Surrogate-model predictions

estimated r2SCAN+rVV10 predicts that Zr$_{3}$AlN(001) (Cmcm) on top of Ta(110) (Im-3m) has an ideal work of separation (W$_{sep}$) of 3.7 J m⁻².